According to ML-r2SCAN with HSE06 band edges, Zn on Al's site in ZnAl2Se4 (I-4) (in the growth that favours it most) (remark: further charges may be stable) has a defect formation energy E^f for a mid-gap Fermi level of 0.1 eV.
According to an ML model of the study of a defect (r2SCAN, against HSE06's band edges, with one trapped carrier's self-interaction removed), the H_i defect in cubic boron monophosphide (F-43m, cubic) (remark: further charges may be stable) has a formation energy of the defect with the Fermi level at mid-gap, under growth conditions that favour it of 3.3 eV.
According to ML-r2SCAN+rVV10 with HSE06 band edges, interstitial H in CsCdBr3 (P63/mmc) (in the growth that favours it most) (remark: further charges may be stable) has a defect formation energy E^f for a mid-gap Fermi level of 1.9 eV.
According to ML-r2SCAN with HSE06 band edges, Al on Hf's site in HfO2 (Pbca) (in the growth that favours it most) (remark: further charges may be stable) has a defect formation energy E^f for a mid-gap Fermi level of 1.2 eV.
According to an ML model of the study of a defect (r2SCAN+rVV10, against HSE06's band edges), Li on Mg's site in MgTe (P63/mmc) (remark: further charges may be stable) has a formation energy of the defect with the Fermi level at mid-gap, under growth conditions that favour it of 0.0 eV.
At the ML-r2SCAN with HSE06 band edges level, the Ge_Zn defect in tetragonal Ag2ZnGeS4 (I-4, tetragonal) (in the growth limit that most favours this defect) (remark: further charges may be stable) shows a defect formation energy E^f for a mid-gap Fermi level of 0.9 eV.
At the ML-r2SCAN with HSE06 band edges level, O vacancy in Lu2Ge2O7 (Fd-3m) (in the growth that favours it most) (remark: further charges may be stable) shows a defect formation energy E^f for a mid-gap Fermi level of 0.9 eV.
At the ML model of the study of a defect (r2SCAN, against HSE06's band edges) level, the O_P defect in orthorhombic K2Li2CuAgP2 (Pccm, orthorhombic) (remark: further charges may be stable) shows a formation energy of the defect with the Fermi level at mid-gap, under growth conditions that favour it of 2.6 eV.
At the ML-r2SCAN with HSE06 band edges level, the Si_Ga defect in monoclinic Sr2GaGeN (P2_1/m, monoclinic) (in the growth limit that most favours this defect) (remark: further charges may be stable) shows a defect formation energy E^f for a mid-gap Fermi level of 1.3 eV.
According to ML-r2SCAN with HSE06 band edges, the Zr_i defect in rhombohedral Ca2Zr7O16 (R-3, rhombohedral) (in the growth limit that most favours this defect) (remark: further charges may be stable) has a defect formation energy E^f for a mid-gap Fermi level of -0.3 eV.
According to ML-r2SCAN+rVV10 with HSE06 band edges, the Sb_S defect in tetragonal CuAlGeS4 (I-4, tetragonal) (in the growth limit that most favours this defect) (remark: further charges may be stable) has a defect formation energy E^f for a mid-gap Fermi level of 1.9 eV.
At the ML-r2SCAN+rVV10 with HSE06 band edges level, the Ho_Te defect in hexagonal Ta6O13(TeO3)2 (P6_3/m, hexagonal) (in the growth limit that most favours this defect) (remark: further charges may be stable) shows a defect formation energy E^f for a mid-gap Fermi level of 1.3 eV.
According to an ML model of the study of a defect (r2SCAN+rVV10, against HSE06's band edges, with one trapped carrier's self-interaction removed), the Sb_S defect in trigonal SrCuAlSi2S7 (P3_1, trigonal) (remark: further charges may be stable) has a formation energy of the defect with the Fermi level at mid-gap, under growth conditions that favour it of 1.7 eV.
According to ML-r2SCAN with HSE06 band edges, the Mg_In defect in orthorhombic lanthanum indium oxide (Pnma, orthorhombic) (in the growth limit that most favours this defect) (remark: further charges may be stable) has a defect formation energy E^f for a mid-gap Fermi level of -0.1 eV.
According to ML-r2SCAN with HSE06 band edges, La vacancy in LaAgOS (P4/nmm) (in the growth that favours it most) (remark: further charges may be stable) has a defect formation energy E^f for a mid-gap Fermi level of 2.1 eV.
According to ML-r2SCAN+rVV10 with HSE06 band edges, S vacancy in Ru2SeS3 (Pm) (in the growth that favours it most) (remark: further charges may be stable) has a defect formation energy E^f for a mid-gap Fermi level of 2.3 eV.
At the ML model of the study of a defect (r2SCAN+rVV10, against HSE06's band edges) level, the Au_i defect in monoclinic Na2SiSe3 (C2/m, monoclinic) (remark: further charges may be stable) shows a formation energy of the defect with the Fermi level at mid-gap, under growth conditions that favour it of 1.3 eV.
According to an ML model of the study of a defect (r2SCAN, against HSE06's band edges), the H_i defect in monoclinic tetraboron carbide (Cm, monoclinic) (remark: further charges may be stable) has a formation energy of the defect with the Fermi level at mid-gap, under growth conditions that favour it of 2.4 eV.
At the ML-r2SCAN with HSE06 band edges level, the F_O defect in tetragonal SrCu2O2 (I4_1/amd, tetragonal) (in the growth limit that most favours this defect) (remark: further charges may be stable) shows a defect formation energy E^f for a mid-gap Fermi level of 2.6 eV.
At the ML-r2SCAN with HSE06 band edges level, the In_Ge defect in trigonal barium tetragermanate (P321, trigonal) (in the growth limit that most favours this defect) (remark: further charges may be stable) shows a defect formation energy E^f for a mid-gap Fermi level of 1.3 eV.
According to ML-r2SCAN with HSE06 band edges, Zr on Er's site in NaErS2 (R-3m) (in the growth that favours it most) (remark: further charges may be stable) has a defect formation energy E^f for a mid-gap Fermi level of -0.6 eV.
At the ML-r2SCAN with HSE06 band edges level, the H_i defect in monoclinic PbGdF5 (C2/c, monoclinic) (in the growth limit that most favours this defect) (remark: further charges may be stable) shows a defect formation energy E^f for a mid-gap Fermi level of 1.2 eV.
At the ML model of the study of a defect (r2SCAN, against HSE06's band edges) level, interstitial H in TiPtGe (F-43m) (remark: further charges may be stable) shows a formation energy of the defect with the Fermi level at mid-gap, under growth conditions that favour it of 1.9 eV.
According to ML-r2SCAN with HSE06 band edges, the Co_Ta defect in monoclinic Sr2InTaO6 (C2/m, monoclinic) (in the growth limit that most favours this defect) (remark: further charges may be stable) has a defect formation energy E^f for a mid-gap Fermi level of 0.2 eV.
At the ML-r2SCAN with HSE06 band edges level, the F_i defect in orthorhombic TbErAg2Se4 (Cmm2, orthorhombic) (in the growth limit that most favours this defect) (remark: further charges may be stable) shows a defect formation energy E^f for a mid-gap Fermi level of 1.1 eV.
At the ML-r2SCAN with HSE06 band edges level, Ge vacancy in Ca2Mg2GeSi (P4mm) (in the growth that favours it most) (remark: further charges may be stable) shows a defect formation energy E^f for a mid-gap Fermi level of 1.3 eV.
According to ML-r2SCAN with HSE06 band edges, the V_Bi defect in tetragonal Ti3Ni4Bi4 (I-42m, tetragonal) (in the growth limit that most favours this defect) (remark: further charges may be stable) has a defect formation energy E^f for a mid-gap Fermi level of 4.2 eV.
According to ML-r2SCAN with HSE06 band edges, the Ni_Cu defect in monoclinic Cu2SiS3 (Cc, monoclinic) (in the growth limit that most favours this defect) (remark: further charges may be stable) has a defect formation energy E^f for a mid-gap Fermi level of 0.9 eV.
At the ML-r2SCAN+rVV10 with HSE06 band edges level, In on Cd's site in K2CdCl4 (I4/mmm) (in the growth that favours it most) (remark: further charges may be stable) shows a defect formation energy E^f for a mid-gap Fermi level of -0.4 eV.
At the ML-r2SCAN+rVV10 with HSE06 band edges level, the Se_S defect in monoclinic SnGeSe3S (Cm, monoclinic) (in the growth limit that most favours this defect) (remark: further charges may be stable) shows a defect formation energy E^f for a mid-gap Fermi level of -0.1 eV.
According to ML-r2SCAN with HSE06 band edges, the V_Ca defect in rhombohedral dicalcium nitride hydride (R-3m, rhombohedral) (in the growth limit that most favours this defect) (remark: further charges may be stable) has a defect formation energy E^f for a mid-gap Fermi level of 3.2 eV.
At the ML-r2SCAN with HSE06 band edges level, the Ca_Te defect in orthorhombic Sr2CaTe3 (Immm, orthorhombic) (in the growth limit that most favours this defect) (remark: further charges may be stable) shows a defect formation energy E^f for a mid-gap Fermi level of 1.7 eV.